A fitted model's guesses for possibly hypothetical materials:

Compound, Symmetry, System, Method, Ionization potential [eV]
Ge9As4P8, I-43d, "(110) surface, from the bulk band edges", ML-r2SCAN meta-GGA, 5.22